Estimates, from a fitted model

ML-estimated shear modulus [GPa]
Nb0.95Mo0.05 (Im-3m, #229) 36.5
CuZnCl4 8.9
ZnAu2 27.4
Yb0.99Sm0.01Au 24.7
AlBRh 101
Ni2GaZn 49.5
Mg2Si0.44Ge0.55P0.0095As0.0005 47.0
Zr4GaP3 79
Mn2.18Fe0.82Sn 47.8
Fe3Rh2 65
CeInGa2 39.0
Ca2GeSnO6 (Fm-3m, #225) 99
Ge2SiSb3 24.5
Ti9Cu 44.1
LaFe13 (Fm-3c) 67
YMn2Fe10 68